Learned estimates of DFT results (not first-principles results):

With ML-DFT (r2SCAN), we obtain for tetragonal Li$_2$SnSiS$_4$ [I$\bar{4}$2m] an energy separation between the two highest valence bands of 0.946 eV.
With ML-r2SCAN+rVV10, we obtain for trigonal Mn$_2$H$_{15}$C$_{11}$IO$_{11}$ [P$\bar{3}$m1] an energy separation between the two highest valence bands of 0.015 eV.
With ML-r2SCAN+rVV10, we obtain for tetragonal Tl$_2$SrCl$_4$ [I$\bar{4}$] an energy separation between the two highest valence bands of 0.110 eV.
Calculations on monoclinic K$_3$Sr$_9$Sb$_3$As$_4$ [P2$_1$/m] with ML-r2SCAN+rVV10 yield an energy separation between the two highest valence bands of 0.003 eV.
Calculations on Cs4Rb2Li3As3Cl18 [I4/m] with ML-r2SCAN+rVV10 yield an energy separation between the two highest valence bands of 0.358 eV.
Calculations on BiSc(BO3)2 [R-3] with ML-DFT (r2SCAN) yield an energy separation between the two highest valence bands of 0.755 eV.
Calculations on C22H20N2O3 [P1] with ML-r2SCAN+rVV10 yield an energy separation between the two highest valence bands of 0.175 eV.
Calculations on trigonal AcAlSO$_6$ [P312] with ML-DFT (r2SCAN) yield an energy separation between the two highest valence bands of 0.212 eV.
Calculations on tetragonal K$_2$CaMgAs$_2$ [P$\bar{4}$m2] with ML-r2SCAN+rVV10 yield an energy separation between the two highest valence bands of 0.001 eV.
With ML-DFT (r2SCAN), we obtain for CaScAsH2 [Cmcm] an energy separation between the two highest valence bands of 0.758 eV.
With ML-DFT (r2SCAN), we obtain for Na3InH6 [P21/c] an energy separation between the two highest valence bands of 0.021 eV.
With ML-r2SCAN+rVV10, we obtain for monoclinic Rb$_2$GeSe$_4$ [C2/m] an energy separation between the two highest valence bands of 0.070 eV.
With ML-DFT (r2SCAN), we obtain for tetragonal TlH$_2$AsO$_4$ [I$\bar{4}$2m] an energy separation between the two highest valence bands of 0.724 eV.
Calculations on Al3BiSb4 [C2/m] with ML-r2SCAN+rVV10 yield an energy separation between the two highest valence bands of 0.074 eV.
Calculations on triclinic K$_4$BeO$_3$ [P$\bar{1}$] with ML-DFT (r2SCAN) yield an energy separation between the two highest valence bands of 0.010 eV.
With ML-DFT (r2SCAN), we obtain for orthorhombic ZnScLaO$_4$ [Imma] an energy separation between the two highest valence bands of 0.012 eV.
Calculations on monoclinic Na$_3$LiAg$_4$F$_8$ [C2/m] with ML-DFT (r2SCAN) yield an energy separation between the two highest valence bands of 0.009 eV.
Calculations on Na2KInH6 [C2221] with ML-DFT (r2SCAN) yield an energy separation between the two highest valence bands of 0.371 eV.
Calculations on rhombohedral K$_2$MoO$_4$ [R$\bar{3}$] with ML-DFT (r2SCAN) yield an energy separation between the two highest valence bands of 0.000 eV.
With ML-r2SCAN+rVV10, we obtain for CsTlI4 [P21/c] an energy separation between the two highest valence bands of 0.002 eV.
Calculations on triclinic Mg$_4$VN$_4$ [P$\bar{1}$] with ML-DFT (r2SCAN) yield an energy separation between the two highest valence bands of 0.207 eV.
Calculations on orthorhombic MgUB$_2$S$_7$ [Pbcm] with ML-DFT (r2SCAN) yield an energy separation between the two highest valence bands of 0.005 eV.
With ML-DFT (r2SCAN), we obtain for triclinic ZnGe$_3$W$_2$O$_{13}$ [P$\bar{1}$] an energy separation between the two highest valence bands of 0.070 eV.
With ML-DFT (r2SCAN), we obtain for monoclinic Rb$_3$AsF$_6$ [P2$_1$/c] an energy separation between the two highest valence bands of 0.001 eV.
With ML-r2SCAN+rVV10, we obtain for triclinic C$_{11}$H$_{14}$ClN$_3$O$_2$S [P$\bar{1}$] an energy separation between the two highest valence bands of 0.041 eV.
Calculations on tetragonal Cd$_3$Cu$_3$I$_8$Cl$_4$ [P4/m] with ML-r2SCAN+rVV10 yield an energy separation between the two highest valence bands of 0.012 eV.
With ML-r2SCAN+rVV10, we obtain for VC10N2H8F3 [I222] an energy separation between the two highest valence bands of 0.026 eV.
Calculations on ZrSr2GeS5 [Cmc21] with ML-DFT (r2SCAN) yield an energy separation between the two highest valence bands of 0.652 eV.
Calculations on triclinic C$_{10}$H$_{23}$NO$_4$ [P$\bar{1}$] with ML-r2SCAN+rVV10 yield an energy separation between the two highest valence bands of 0.028 eV.
With ML-DFT (r2SCAN), we obtain for rhombohedral La$_3$MgTa$_3$NiO$_{14}$ [R$\bar{3}$m] an energy separation between the two highest valence bands of 0.028 eV.
Calculations on LuNa3P2 [P-3m1] with ML-DFT (r2SCAN) yield an energy separation between the two highest valence bands of 0.187 eV.
Calculations on orthorhombic BaSbF$_5$ [Pbcm] with ML-DFT (r2SCAN) yield an energy separation between the two highest valence bands of 0.002 eV.